Estimated by a model fitted to DFT

When a V<sub>2</sub>AlC (0001) [P6<sub>3</sub>/mmc]/K<sub>2</sub>Te (111) [Fm-3m] stack is calculated with ML-r²SCAN+rVV10 (remark: this method failed a lab check: work of separation), the work of interfacial separation is 1.03 J/m².

We ran ML-r²SCAN+rVV10 on Pm-3n W(100) on Pm-3m RuAl(111) and found that its work of interfacial separation is 5.89 J/m².

When a HfRu (110) [Pm-3m]/Nb (111) [Im-3m] stack is calculated with ML-r²SCAN+rVV10, the work of interfacial separation is 3.85 J/m².

When Al (001)/VSi-terminated A15-structured V<sub>3</sub>Si (001) is calculated with ML-r²SCAN+rVV10 (remark: this method has passed no lab check, and failed one on pairs that react), the work of separation (WoS) is 3.19 J/m².

When Pmmn Cu3Sn(100) on P63/mmc Nb2AlC(0001) is calculated with ML-r²SCAN+rVV10, the work of interfacial separation is 3.82 J/m².

When a HfMo<sub>2</sub> (100) [Fd-3m]/LaMg<sub>3</sub> (100) [Fm-3m] stack is calculated with ML-r²SCAN+rVV10, the work of interfacial separation is 3.44 J/m².

We ran ML-r²SCAN+rVV10 on Pm-3m MgPd(110) on P63/mcm Zr5Ge3(10-10) and found that its work of interfacial separation is 2.99 J/m².

When a CdF<sub>2</sub> (110) [Fm-3m]/Y<sub>3</sub>TaO<sub>7</sub> (100) [C222<sub>1</sub>] stack is calculated with ML-r²SCAN+rVV10, the work of interfacial separation is 1.58 J/m².